According to ML-r2SCAN+rVV10, Y2Mg2C2Te in R-3m has a bulk modulus of 92 GPa.
According to ML-PBEsol, tetragonal lithium tetrathioantimonate in P4/nmm has a bulk modulus of 29.7 GPa.
According to ML-r²SCAN, orthorhombic TiNb₄B₆ in Cmmm has a bulk modulus of 271 GPa.
At the ML-r²SCAN level, tetragonal Ti₅Os₄Si in P4/mmm shows a bulk modulus of 232 GPa.
According to ML-r²SCAN, monoclinic Ba₂MgScAlSiO₈ in P2₁/m has a bulk modulus of 105 GPa.
According to ML-r²SCAN, tetragonal ordered Ba₁.₅Ca₁.₅Ag₇Ir₃ in I4/mmm has a bulk modulus of 81 GPa.
At the ML-r²SCAN level, tetragonal Ca₂SnC₂ in P4₂/mbc shows a bulk modulus of 67 GPa.
At the ML-r2SCAN+U level, orthorhombic Li₅Lu₂ZrNbO₁₀ in Amm2 shows a bulk modulus of 109 GPa.